Estimated by a model fitted to DFT

Zr(0001)/zinc blende-structured BN(110) by ML-predicted r2SCAN+rVV10 (remark: this method failed its lab check) → ideal work of separation (W_sep) 2.7 J m-2
ZrMo2(110) with a MgAg(110) overlayer by ML-predicted r2SCAN+rVV10 → separation work 2.8 J m-2
Pm-3m NbRh3(100) on P63/mcm Zr5Ge3(10-10) by ML-predicted r2SCAN+rVV10 → separation work 4.7 J m-2
LiBr(100) with a LaCuOS(102) overlayer by ML-predicted r2SCAN+rVV10 → separation work 0.7 J m-2
SrCl2(111) with an YB6(111) overlayer by ML-predicted r2SCAN+rVV10 (remark: this method failed a lab check: work of separation) → separation work 0.3 J m-2
Imma BaAg2(011) on Pnma TiB(001) by ML-predicted r2SCAN+rVV10 → separation work 2 J m-2
BaCu2O2(001) with an Os(0001) overlayer by ML-predicted r2SCAN+rVV10 (remark: this method failed a lab check: work of separation) → separation work 1.6 J m-2
Bi2Ir2O7(110) with a NiAl(110) overlayer by ML-predicted r2SCAN+rVV10 → separation work 2.9 J m-2
BaZnOS(010) with a CuAl2(101) overlayer by ML-predicted r2SCAN+rVV10 (remark: this method failed a lab check: work of separation) → separation work 0.7 J m-2
CuZn(110) on Y2Si2O7(110) (thortveitite structure) by ML-predicted r2SCAN+rVV10 (remark: this method failed a lab check: a work of adhesion's change between two substrates) → ideal work of separation (W_sep) 0.9 J m-2
Nb3Au(100) with a FePt(100) overlayer by ML-predicted r2SCAN+rVV10 → separation work 4.6 J m-2
YSb(100) with a Na(100) overlayer by ML-predicted r2SCAN+rVV10 → separation work 0.6 J m-2
P63/mmc Co(0001) on F-43m InP(111)B by ML-predicted r2SCAN+rVV10 (remark: this method failed a lab check: work of separation) → separation work 2.7 J m-2
trigonal SiO2(10-10) with an AlTi4N3(0001) overlayer by ML-predicted r2SCAN+rVV10 (remark: this method failed a lab check: work of separation) → separation work 3.8 J m-2
Rh2O3(100) with a La4Ti3O12(10-14) overlayer by ML-predicted r2SCAN+rVV10 → separation work 1.8 J m-2
PtTe(0001) with a HoTl(111) overlayer by ML-predicted r2SCAN+rVV10 → separation work 1.8 J m-2
Te4O9(0001) with a NbSe2(0001) overlayer by ML-predicted r2SCAN+rVV10 (remark: this method failed a lab check: work of separation) → separation work 0.3 J m-2
rhombohedral Al2O3(01-12) with a Nb2C(100) overlayer by ML-predicted r2SCAN+rVV10 (remark: this method failed a lab check: work of separation) → separation work 1.7 J m-2
Cmmm Nb5B6(010) on P-6m2 MoC(10-10) by ML-predicted r2SCAN+rVV10 → separation work 5.5 J m-2
YSe(100) with a Zr2InN(0001) overlayer by ML-predicted r2SCAN+rVV10 → separation work 1.9 J m-2
Cu2HgSiTe4(110) with a Mo3B2(201) overlayer by ML-predicted r2SCAN+rVV10 (remark: this method failed a lab check: work of separation) → separation work 2.1 J m-2
AcH2(111) with a CoSi2(110) overlayer by ML-predicted r2SCAN+rVV10 → separation work 2.2 J m-2
CdSiAs2(101) with a ThGe(100) overlayer by ML-predicted r2SCAN+rVV10 (remark: this method failed a lab check: work of separation) → separation work 1 J m-2
NbSi2(10-10) with a Rh(110) overlayer by ML-predicted r2SCAN+rVV10 → separation work 6.6 J m-2